# A fitted model's guesses for real and hypothetical materials (not first-principles results)

With ML-r2SCAN+rVV10, we obtain for P-4m2 AlGaAs2(100) [zincblende (110)] on Pm-3m Ti3AlC(100) (remark: this method failed a lab check) a work of separation of 2.0 J/m².